Output of a DFT surrogate (not calculations)

1. ordered Cd0.5Mg0.5SiP2 (I-4, no. 82), Cd/Mg site exchange, charge: 0: ML-r2SCAN meta-GGA antisite pair formation energy (nearby sites) -0.01 eV
2. P42/mnm IrO2(100)/P63/mmc BN(0001) contact: ML-r2SCAN+rVV10 with HSE06 band edges (remark: this method failed a lab check) Schottky barrier height for electrons 4.44 eV
3. MgIn8Pb2 (I4/mmm, no. 139), (001) face: ML-r2SCAN meta-GGA WF 3.94 eV
4. Sr0.5Ca0.5Zr0.5Ti0.5O3/BaTiO3 heterostructure on KTaO3(001): an ML model of a dielectric-dependent hybrid + spin-orbit coupling (remark: this method failed a lab check) conduction band offset (BaTiO3 relative to Sr0.5Ca0.5Zr0.5Ti0.5O3) -0.91 eV
5. AlN(10-10) contacted by ScRh3: ML-r2SCAN with HSE06 band edges (remark: this method failed a lab check) Schottky barrier height for electrons 2.80 eV
6. V3Se2 (P63/mmc, no. 194), (10-12) face: ML-r2SCAN+rVV10 WF 4.04 eV
7. Ag32BiO16N15S8 (P1, no. 1): ML-r2SCANh estimated VBM–CBM gap 1.59 eV
8. Pu3Si2 (Pbam, no. 55), (011) face: ML-r2SCAN meta-GGA surface energy 1.17 J m⁻²
9. amorphous Si5As5Te65Se25: ML-HSE06 hybrid DFT (remark: a learned potential made the glass) estimated gap without tail states 1.38 eV
10. a-(Sc2O3)0.62(La2O3)0.22(Al2O3)0.16: ML-r2SCAN+rVV10 (remark: a learned potential made the glass) formation energy E_f -3.70 eV atom⁻¹
11. As2Te3 (Cmc21, no. 36), (110) face: ML-r2SCAN+rVV10 E_vac − E_VBM 5.03 eV
12. Fr4ZnBeSn2Te8 (P42/nnm, no. 134): ML-r2SCAN+rVV10 formation energy -0.77 eV atom⁻¹
13. a-Nb51Ag18Ge18Se13: ML-r2SCAN+rVV10 (remark: a learned potential made the glass) density ρ 8.06 g/cc
14. NbOBr3 (P-421m, no. 113): ML-r2SCAN+rVV10 (remark: without LO-TO splitting) highest-frequency Γ mode without LO–TO splitting 651 cm⁻¹
15. Zn2SnO4 (Imma, no. 74), at T = 300 K: ML-r2SCAN meta-GGA lattice thermal conductivity κ_pure of isotopically pure material 12.9 W/(m·K)
16. a-Si30Se70 (at.%): ML-r2SCAN meta-GGA (remark: a learned potential made the glass) static dielectric constant ε0 5.75
17. diamond(100) contacted by Ni2In3: ML-r2SCAN meta-GGA interface energy per unit area 4.54 J m⁻²
18. CuSc4ONI7Br (C2/m, no. 12), (110) face, from the bulk band edges: ML-HSE06 hybrid DFT E_vac − E_VBM 6.09 eV
19. AgZn2Ga (P4/mmm, no. 123): ML-r2SCAN+rVV10 formation energy 0.06 eV atom⁻¹
20. AgGa4As3Se2 (P-4m2, no. 115): ML-r2SCAN+rVV10 estimated VBM–CBM gap 0.42 eV
21. BaAu2O2 (I41/amd), (101) surface, from the bulk band edges: ML-HSE06 hybrid DFT E_vac − E_VBM 4.04 eV
22. ordered SnSe1.5S0.5 (Cm, no. 8), Br_Se: ML-r2SCAN+rVV10 with HSE06 band edges (remark: further charges may be stable) (0/-1) defect level above the top of the valence band 1.44 eV
23. Rb2Na2Mn2CrInI14 (Cc, no. 9): ML-r2SCAN+U+rVV10 effective mass of electrons 3.9 m_0
24. Y4P3S (R-3m, no. 166), (10-11) face: ML-r2SCAN meta-GGA surface energy 1.40 J m⁻²